ML-r2SCAN predicts that trigonal SnGeSiO6 (P312, No. 149) has a modulus of rigidity (G) of 147 GPa.
an ML model of the study of adsorption in HSE06+D4 (starting from r2SCAN's structures) gives a (100) slab of double perovskite strontium nickel tungstate (I4/m, No. 87) a CO adsorption energy (HSE06+D4) of -0.8 eV.